## SrCa$_7$La$_7$As$_{16}$ (space group P2$_1$/c)
ML-QSGW results
predicted band gap: 0.6 eV

## CaZrO$_3$ (space group R3c)
ML-DD-RSH-CAM with spin-orbit coupling results
predicted band gap: 7.5 eV

## AgZn$_2$InSe$_4$ (space group R3m)
ML-HSE06 results
predicted band gap: 0.4 eV

## K$_2$CdSiSe$_4$ (space group P4$_2$/mcm)
ML-HSE06 results
predicted band gap: 3.0 eV

## C$_5$H$_6$Br$_2$N$_2$O$_2$ (space group Pnma)
ML-HSE06 results
predicted band gap: 4.0 eV

## La$_3$ONSe$_2$ (space group C2/m)
ML-HSE06 results
predicted band gap: 2.7 eV

## YReNSeF2 (space group P1)
ML-HSE06 results
predicted band gap: 1.6 eV

## Al$_2$SbP (space group I-42d)
ML-DD-r2SCANH with spin-orbit coupling results
predicted band gap: 1.9 eV

## Sr$_4$Pt$_2$HfTiO$_{12}$ (space group I-4)
ML-HSE06 results
predicted band gap: 2.9 eV

## Ca9Er3Fe6Cu5O30 (space group R-3m)
ML-HSE06 results
remark: 4f levels left out
predicted band gap: 0.1 eV

## InHfPSe$_6$ (space group P1)
ML-HSE06 results
predicted band gap: 1.5 eV

## InCr$_3$N$_4$ (space group Cm)
ML-GW (G0W0 from r2SCAN) results
predicted band gap: 0.7 eV